None of the values below was calculated or measured; each is a machine-learned estimate of what the named method would yield. Some random noise has been added.

In the case of the fluorine–carbon complex (F_S–C_i) in zinc blende ZnS, the binding energy of the complex (neutral defects, isolated defects minus complex) from ML-hybrid DFT (HSE06) is 2.96 eV.
In the case of Se<sub>O</sub>–Ga<sub>In</sub> in cubic indium oxide, the E<sub>b</sub> (neutral pair from neutral constituents, energy released on pairing) from ML-hybrid DFT (HSE06) is about 0.6 eV.
The ML-hybrid DFT (HSE06) result for the pair binding energy (neutral defects, positive means attraction) of the silver–nitrogen complex (Ag_W–N_Se) in 2H-tungsten diselenide is 0.5 eV.
The ML-hybrid DFT (HSE06) result for the binding energy (positive if they attract) (between neutral defects) of the Te_O–Cl_i center in rutile GeO2 (P42/mnm) is about 0.6 eV.
ML-hybrid DFT (HSE06) E_bind (neutral pair from neutral constituents, positive = bound) for the Zrᵢ-Naᵢ complex in zircon-type ZrSiO₄: 0.25 eV.
In ML-hybrid DFT (HSE06), the binding energy associated with ML MoS2 with the sodium adatom sitting right next to an extra zinc atom on the monolayer (remark: all defects neutral) is 2.1 eV.
The short answer is that the ML-hybrid DFT (HSE06) binding energy (positive if they attract) (between neutral defects) for an interstitial Mn atom complexed with an interstitial Sc atom in o-hafnium dioxide (Pca2₁) is about 0.3 eV.
Evaluating the binding energy (positive if they attract) (between neutral defects) for the complex formed by a copper interstitial defect and chlorine at the oxygen position (Cu_i–Cl_O) in monoclinic zirconium dioxide (P21/c, No. 14) with ML-hybrid DFT (HSE06) gives 0.0 eV.
ML-hybrid DFT (HSE06) | a copper–silicon defect pair (Cu(i)–Si(O)) in tetragonal GeO2 | pairing energy (positive if bound) for neutral defects | 2.1 eV
The binding energy (positive if they attract) (between neutral defects) obtained with ML-hybrid DFT (HSE06) for a complex of Sb on the Be site and Cl on the O site in bromellite (BeO) is -0.91 eV.
Q: What is the ML-hybrid DFT (HSE06) pair binding energy (neutral defects, > 0 is attractive) for the Br-Sc pair (BrO–ScTi) in anatase titanium dioxide (No. 141)? A: about 3.6 eV.
Using ML-hybrid DFT (HSE06), we find that the binding energy (positive if they attract) (between neutral defects) for the B-Zn pair (B$_{\mathrm{i}}$–Zn$_{\mathrm{i}}$) in cubic BAs is 1.12 eV.
Result for the Sᵢ–V_O center in B1 magnesium oxide, ML-hybrid DFT (HSE06) level, binding energy for neutral defects (> 0 is attractive): 10.5 eV.
